A fitted model's guesses for real and hypothetical materials

the Pt(110) [Fm-3m]/ZnAl2S4(110) [Fd-3m] interface was studied in ML-r2SCAN+rVV10 with HSE06 band edges (remark: this method failed a lab check), where its electron barrier equals 1.44 eV.
Within ML-r²SCAN, Sc3ZnSn2 (P4/mmm) is found to have a bulk modulus of 77 GPa.
monoclinic Bi4 Li2 Pd2 Sb1 Zr8 (Pm) was studied in ML-r²SCAN, where its plasma frequency equals 2.08 eV.
Within ML-r2SCAN+rVV10, the (101) surface of LaSnS3 (Pnma) is found to have a surface energy of 0.51 J/m².
Within ML-r2SCAN+rVV10, the (0 0 1) facet of monoclinic C16H12BClN2 (P2_1) is found to have a surface energy of 0.08 J/m².
The (1 1 3) facet of tetragonal In2 P4 Ru11 Zr6 (P4/mmm) was studied in ML-BEEF-vdW, on RPBE's structures, where its adsorption energy of O by BEEF-vdW equals -1.50 eV.
Within ML-HSE06 with spin–orbit coupling, Al0.0625Ga0.9375As/In0.25Al0.75P on Ge(110) (remark: this method failed a lab check) is found to have an electron barrier from the first layer into the second of -0.02 eV.
Migration of the Te vacancy in hexagonal As1 Rh1 Te1 (P6_3/mmc) (path: the easiest) was studied in ML-r2SCAN on a learned potential's paths, where its migration barrier equals 1.79 eV.
tetragonal Ga1 K1 O2 (I4/mcm) was studied in ML-r²SCAN, where its estimated band gap equals 3.77 eV.
Within ML-r2SCAN+rVV10 with HSE06 band edges, Mo(110) on a KTaO3(110) substrate is found to have an electron barrier of -0.31 eV.
Within ML-r²SCAN, Ti3Ge3SNO6 (P-42m) is found to have a plasma frequency of 2.59 eV.
Within ML-r2SCAN+rVV10, Al and Sc on each other's sites in ScAlAs2 (I-42d) (charge: 0) is found to have an energy to exchange two nearby atoms of 0.46 eV.